Estimates for ideal, clean interfaces

Crystal & Theory & Remark & Work of separation [J/m²] \\
\hline
monoclinic NiPS3(001) covered by hexagonal BaAg5(0001) & surrogate r²SCAN+rVV10 & this method failed a lab check: work of separation & 0.87 \\
monoclinic Ta2Se3(10-1) covered by cubic LaMg2(110) & surrogate r²SCAN+rVV10 & - & 1.47 \\
tetragonal Cu2HgSiTe4(001) covered by hexagonal VB2(10-12) & surrogate r²SCAN+rVV10 & this method failed a lab check: work of separation & 2.1 \\
orthorhombic Ag3PS4(010) covered by fcc Ni(100) & surrogate r²SCAN+rVV10 & this method failed a lab check: work of separation & 2.09 \\
film of Sr(111) on TiB(101) & surrogate r²SCAN+rVV10 & this method has passed no lab check, and failed one on pairs that react & 2.01 \\
P21/m Ir4Si5(001) on Fm-3m Co(110) & surrogate r²SCAN+rVV10 & - & 4.54 \\
hexagonal MoS2(0001) covered by wurtzite-derived Mg2PN3(100) & surrogate r²SCAN+rVV10 & - & 0.48 \\
fluorite-type HgF2(111) covered by half-Heusler TaRuSb(110) & surrogate r²SCAN+rVV10 & - & 2.76 \\
I41/amd WB(001) on P4/nmm ZrSiS(001) & surrogate r²SCAN+rVV10 & - & 0.96 \\
anti-ThCr2Si2-type Gd2BiO2(103) covered by B2 TiRe(100) & surrogate r²SCAN+rVV10 & - & 2.67 \\
hexagonal MoN(11-20) covered by tetragonal TiGa3(101) & surrogate r²SCAN+rVV10 & - & 3.24 \\
tetragonal Pd4Se(110) covered by CrB-type NiB(010) & surrogate r²SCAN+rVV10 & - & 3.49 \\
pyrite-type RuTe2(100) covered by cubic TaC(100) & surrogate r²SCAN+rVV10 & this method failed a lab check: work of separation & 1.17 \\
Fm-3m NdSe(100) on Pm-3m YPd3(100) & surrogate r²SCAN+rVV10 & - & 2.62 \\
hexagonal ScAl3C3(10-10) covered by orthorhombic InGaN2(010) [wurtzite (10-10)] & surrogate r²SCAN+rVV10 & - & 1.87 \\
β-Ag2MoO4(111) covered by marcasite-type OsSb2(010) & surrogate r²SCAN+rVV10 & - & 1.36 \\
tetragonal Ba2ZrO4(001) covered by cubic ZnS(110) & surrogate r²SCAN+rVV10 & - & 0.51 \\
Pnnm PtGe2(101) on P-4m2 HgCdTe2(100) [zincblende (110)] & surrogate r²SCAN+rVV10 & this method failed a lab check: work of separation & 0.85 \\
fluorite-type HgF2(111) covered by C15 ZrW2(111) & surrogate r²SCAN+rVV10 & this method failed a lab check: work of separation & 5.16 \\
fluorite CaF2(111) covered by hexagonal Hf5Si3(0001) & surrogate r²SCAN+rVV10 & this method failed a lab check: work of separation & 0.96 \\
Im-3 IrP3(100) on Fm-3m NaCl(100) & surrogate r²SCAN+rVV10 & - & 0.26 \\
Pm-3m NiAl(110) on F-43m AlAs(110) & surrogate r²SCAN+rVV10 & this method failed a lab check: work of separation & 1.56 \\
spinel MgSc2S4(110) covered by cubic CsAu(110) & surrogate r²SCAN+rVV10 & - & 0.85 \\
rhombohedral RbNdS2(10-14) covered by L12 ScRh3(100) & surrogate r²SCAN+rVV10 & this method failed a lab check: work of separation & 1.56 \\